Approximate values: calculated results with some random noise added.

For reference, the approximate DFT-HSE06 (0/-1) thermodynamic transition level above the valence band edge for substitutional C on the S site in tungstenite (S₂W) (P6₃/mmc) is 0.42 eV.
Question: For Nb on Hf's site next to a vacancy of Hf in monoclinic HfO2 (P21/c) (remark: Nb_Hf–v_Hf(-4) may not be converged; Nb_Hf–v_Hf can rearrange into a lower defect), what is the (-3/-4) thermodynamic transition level above the valence band edge in approximate DFT-r2SCAN? Answer: 4.52 eV.
With exchange and correlation described by approximate DFT-HSE06, the (+3/+2) thermodynamic transition level above the valence band edge for a C–F defect pair (C_{O}–F_{O}) in α-Al₂O₃ (R-3c) is 2.16 eV.
The short answer is that the approximate DFT-r2SCAN (-1/-3) thermodynamic transition level above the valence band edge for a Ta–vacancy defect pair (Ta_{Hf}–V_{Hf}) in ordered Hf₀.₅Zr₀.₅O₂ (Pc, an ordered alloy) is 1.0 eV.
This section concerns a vacancy of F next to a vacancy of F in CaF2 (Fm-3m), whose (+2/+1) thermodynamic transition level above the valence band edge in approximate DFT-HSE06 is 6.4 eV.
The approximate DFT-r2SCAN number for the (+2/-2) thermodynamic transition level above the valence band edge of a C–C defect pair (C_{P}–C_{P}) in zinc-blende InP (F-43m) is 0.45 eV.
Turning to Si on Al's site next to a vacancy of O in α-Al2O3 (R-3c) (remark: Si_Al–v_O(-3) can rearrange into a lower defect; Si_Al–v_O can rearrange into a lower defect), the approximate DFT-HSE06 (-2/-3) thermodynamic transition level above the valence band edge amounts to about 7.6 eV.
In this work, the (+1/0) thermodynamic transition level above the valence band edge for a Mg–N defect pair (Mg_{Hf}–N_{O}) in monoclinic HfO₂ at the approximate PBE0 level is about 2.79 eV.
Next is a Mg–Y defect pair (Mg_{Zr}–Y_{Zr}) in monoclinic O₂Zr (P2₁/c), where approximate DFT-HSE06 puts the (-1/-3) thermodynamic transition level above the valence band edge at about 1.70 eV.
With approximate DFT-r2SCAN, the (+1/-2) thermodynamic transition level above the valence band edge for a N–vacancy defect pair (N_{O}–V_{Zn}) in GaInO₄Zn (P2/m, an ordered alloy) (remark: the host may rearrange around N_O–v_Zn(+1); N_O–v_Zn can rearrange into a lower defect) is 1.07 eV.
For a system consisting of F on O's site next to N on O's site in rhombohedral LaAlO3 (R-3c), the approximate PBE0 (+1/0) thermodynamic transition level above the valence band edge is about 2.2 eV.
Method: approximate DFT-r2SCAN; property: (+2/+1) thermodynamic transition level above the valence band edge; structure: a B–O defect pair (B_{C}–Oᵢ) in 4H-CSi (P6₃mc); value: -0.45 eV.
What does approximate DFT-HSE06 give for the (0/-1) thermodynamic transition level above the valence band edge of a Hf–Hf defect pair (Hf_{Al}–Hf_{Al}) in rhombohedral perovskite AlLaO₃ (remark: the host may rearrange around Hf_Al–Hf_Al(0); the host may rearrange around Hf_Al–Hf_Al(-1); at or just beyond a band edge in HSE06)? about 5.11 eV.
For the (-1/-3) thermodynamic transition level above the valence band edge for a Li–vacancy defect pair (Li_{Be}–V_{O}) in alpha-BeO (remark: Li_Be–v_O(-3) is lower with its parts further apart), the approximate DFT-HSE06 value is 9.06 eV.
System: In on Hf's site in monoclinic HfO2 (P21/c); functional: approximate DFT-HSE06; (0/-1) thermodynamic transition level above the valence band edge: 0.68 eV.
Our approximate DFT-r2SCAN estimate of the (-1/-3) thermodynamic transition level above the valence band edge for a Ga–Ta defect pair (Ga_{Zr}–Ta_{Zr}) in monoclinic O₂Zr (P2₁/c) (remark: some electrons of Ga_Zr–Ta_Zr(-3) may be the host's own) is about 4.41 eV.
